Rough figures, taken from calculations and perturbed at random

Crystal  Space group  System  Theory  Remark  Result
monoclinic HfO2  -  Sn_Hf-V_O pair  approximate HSE06  -  thermodynamic charge transition level (0/-1) from the valence band 4.91 eV
β-Si3N4  P63/m  hydrogen interstitial next to an extra, interstitial hydrogen atom  approximate HSE06  -  binding energy at E_F = the valence band's top -0.77 eV
germanium  -  P_Ge-V_Ge pair  approximate HSE06  -  fixed-charge binding energy for P_Ge(+1) + v_Ge(-2) → P_Ge–v_Ge(-1) 0.14 eV
ZnSe  F-43m  Pd migration by the interstitial mechanism, zinc-blende, charge 0  approximate r2SCAN  The lowest form's or the saddle's largest moves, in the smaller cell and then in HSE06, add up to over 0.8 Å, so HSE06's value is less sure  hopping barrier for long-range diffusion (in all three dimensions) 0.06 eV
wurtzite GaN  -  complex of an As atom occupying a N site and a Mg atom occupying a Ga site  approximate HSE06  As_N–Mg_Ga can rearrange into a lower defect  fixed-charge binding energy for As_N(+1) + Mg_Ga(-1) → As_N–Mg_Ga(0) 0.74 eV
silicon  -  Al_Si-Pt_Si complex  approximate HSE06  -  transition level below conduction band (+1/0) 0.46 eV
wurtzite AlN  -  H_i-N_i complex  approximate HSE06  -  defect-pair binding energy for H_i(+1) + N_i(-1) → H_i–N_i(0) 2.41 eV
quartz-type GeO2  -  missing oxygen atom beside yttrium substituting for germanium  approximate HSE06  Y_Ge can rearrange into a lower defect  complex binding energy, Y_Ge(-1) + v_O(+2) → Y_Ge–v_O(+1) 2.83 eV
wurtzite BeO  -  vacancy of O next to a vacancy of O  approximate HSE06  -  (0/-1) level measured from the valence band maximum 8.1 eV
bixbyite In2O3  Ia-3  complex of substitutional C on the O site and the O monovacancy at nearest-neighbour separation  approximate HSE06  -  binding energy of the complex formed via C_O(+2) + v_O(+1) + 3 e⁻ → C_O–v_O(0) 1.62 eV
hexagonal La2O3  -  single Si atom replacing La and substitutional Y on the La site on neighbouring sites  approximate HSE06  Si_La–Y_La(-1) has rearranged away from the named sites; the host may rearrange around Si_La–Y_La(-1)  binding energy (positive if they attract) (Si_La(-1) + Y_La(0) → Si_La–Y_La(-1)) 0.14 eV
h-BN  -  Be on the B site next to a missing N atom  approximate HSE06  -  thermodynamic -1/-2 level above the valence band 5.37 eV
AlAs  F-43m  As-site Se with an adjacent As vacancy carrying total charge +2, zinc-blende  approximate r2SCAN  The guest and the vacancy have formal charges of one sign, so they may repel, and be kept together only by the definition  activation energy for migration (in all three dimensions) 2.48 eV
β-Ga2O3  -  complex of In substituting for Ga and Mg on the Ga site  approximate HSE06  -  binding energy of the -1 complex 0.06 eV
4H-SiC  P63mc  nearest-neighbour configuration of the Ti_Si substitutional defect and the C vacancy  approximate HSE06  -  charge transition level (0/-1) below the conduction band minimum 1.06 eV
TiO2  I41/amd  interstitial Ga atoms with charge +3, anatase  approximate r2SCAN  -  migration barrier (in all three dimensions) 1.49 eV
zinc-blende GaSb  -  P(i) in the -1 charge state  approximate r2SCAN  The final single points moved r2SCAN's barrier by +0.25 eV, so it depends on the k-points, or on which electronic state a run finds  kinetic barrier to long-range diffusion (in all three dimensions) 1.04 eV
monoclinic ZrO2  -  Sr_Zr substitutional defect and Cl on the O sublattice side by side  approximate HSE06  -  defect-pair binding energy for Cl_O(+1) + Sr_Zr(-2) → Cl_O–Sr_Zr(-1) 1.56 eV
rhombohedral perovskite LaAlO3  -  1NN complex of Hf on the Al sublattice with the O monovacancy  approximate HSE06  -  pair binding energy at total charge +2 -0.41 eV
InP  F-43m  vanadium migration by the interstitial mechanism, zinc-blende, charge +2, unpaired electrons: 3  approximate HSE  -  migration barrier (in all three dimensions) 1.14 eV
α-quartz SiO2  -  Ge on Si's site next to a vacancy of Si  approximate HSE06  Ge_Si–v_Si(-4) has rearranged away from the named sites; Ge_Si–v_Si(-4) may not be converged; Ge_Si–v_Si can rearrange into a lower defect; v_Si(-4) may not be converged  association energy for Ge_Si(0) + v_Si(-4) → Ge_Si–v_Si(-4) 0.66 eV
Y3Al5O12  -  Li atom at an interstitial site with charge +1, garnet  approximate r2SCAN  -  migration barrier (in all three dimensions) 0.08 eV
HfZrO4  Pc  Ga occupying one Hf site and Mg on the Hf sublattice side by side, an ordered alloy  approximate HSE06  the host may rearrange around Ga_Hf–Mg_Hf(0); the host may rearrange around Mg_Hf(0)  binding energy (positive if they attract) (Ga_Hf(0) + Mg_Hf(0) → Ga_Hf–Mg_Hf(0)) 0.92 eV
LiTaO3  R3c  Cu interstitial carrying total charge +2, rhombohedral, unpaired electrons: 1  approximate HSE06  -  hopping barrier for long-range diffusion (within the (0 0 1) plane) 1.18 eV
MgO  -  Ga in interstitial configuration, q = +3, rock-salt  approximate HSE06  -  migration barrier (in all three dimensions) 1.08 eV
C  Fd-3m  interstitial zirconium diffusion, diamond-cubic, charge 0  approximate r2SCAN  r2SCAN's barrier changed by +0.37 eV from the smaller supercell to the larger, so it may not be converged in the cell's size  diffusion barrier (in all three dimensions) 3.86 eV
InGaZnO4  P2/m  missing indium atom beside magnesium in place of one zinc atom, an ordered alloy  approximate HSE06  the host may rearrange around Mg_Zn–v_In(0); Mg_Zn–v_In can rearrange into a lower defect; the host may rearrange around v_In(0)  binding energy (positive if they attract) (Mg_Zn(0) + v_In(0) → Mg_Zn–v_In(0)) -0.43 eV
HfSiO4  I41/amd  Si occupying one Hf site next to one N atom in place of a host O atom  approximate HSE06  -  ε(+1/0) above the valence band maximum 2.33 eV
CaF2  Fm-3m  Mg_int [+2], fluorite-type  approximate HSE06  -  diffusion barrier (in all three dimensions) 2.15 eV
cubic Sc2O3  Ia-3  nearest-neighbor pair of an O vacancy and a vacancy on the O site  approximate HSE06  -  binding energy associated with v_O(+1) + v_O(+1) → v_O–v_O(+2) 0.2 eV
rutile SnO2  -  Al_Sn-V_O complex  approximate HSE06  -  transition level above valence band (+2/+1) -0.17 eV
In0.5Ga0.5As, with In and Ga in alternate (001) planes (the real alloy is mostly random)  -  complex of Be substituting for Ga and substitutional C on the As sublattice  approximate HSE06  -  binding energy (positive if they attract) (between neutral defects) -0.69 eV